# ML estimates for materials that may not exist (not first-principles results)

ML-r2SCAN+rVV10 shifted to the HSE06 gap run on C5H5CuP6O in P2_1/c, No. 14 finished: direct optical absorption coefficient α at λ = 589 nm = 0.0 per μm